Estimates, from a fitted model

Columns: ML-estimated enthalpy of formation ΔH_f [eV/at.]; ML-estimated Debye temperature [kelvin]; ML-estimated bulk modulus [GPa]; ML-estimated total thermal conductivity [W/(m K)]
rubidium dysprosium samarium bromide RbDy0.714Sm0.126Br3 | -2.11 136 17 1.2
cesium lanthanum chloride Cs3La2Cl9 | -2.59 171 18 0.74
rubidium sodium lanthanum chloride Rb2NaLaCl6 | -2.44 190 18 0.79
sodium erbium aluminum hydride NaEr3AlH13 | -0.45 443 62 2.7
AgHBr2F12 | -1.00 172 12 0.68
Dy-W compound DyW2 | 0.04 261 170 19
PrLiCs2Cl6 | -2.50 190 22 0.60
vanadium chromium sulfide V4Cr2S13 | -0.86 316 40 3.9
BrGdO3 | -1.77 266 63 1.7
zinc tungsten oxide ZnW6O13 | -1.97 414 210 5.4
Sc-Sn compound Sc11Sn10 | -0.76 308 72 18
Br4PRe | -0.50 120 13 1.5
potassium iron chloride K3FeCl6 | -1.81 203 19 1.4
Lu3O12Pr5 | -3.80 372 150 2.4
Al2H8Zn | -0.02 366 14 4.5
O2RbSb | -1.65 201 26 1.6
potassium phosphide KP2 | -0.47 244 18 1.6
iron manganese nitride Fe0.97Mn0.03N0.91 | -0.22 495 190 25
FSeSm | -3.14 305 90 3.1
La-Ta compound LaTa2 | 0.06 156 90 9
CN6 | 0.70 238 10 4.3
Hf-Ir compound Hf2Ir | -0.78 185 150 13
cerium nickel germanide Ce3Ni4Ge13 | -0.52 307 100 15
Hf-Al-Zn compound HfAl0.32Zn2.68 | -0.32 313 110 27
GeO5SrZr | -3.08 442 110 2.7
KF0.95Br0.05 | -2.92 321 31 4.6
Na3MoN3 | -0.47 389 50 4.1
titanium germanide Ti2Ge | -0.65 484 130 19
Ni-Nb compound Ni3Nb5 (Cmmm, No. 65) | -0.16 372 210 16
sodium iron tin selenide Na2FeSnSe4 | -0.77 185 28 1.2
BiP (bismuth phosphide) | -0.02 184 44 7.7
NaZnN | -0.23 461 80 7.1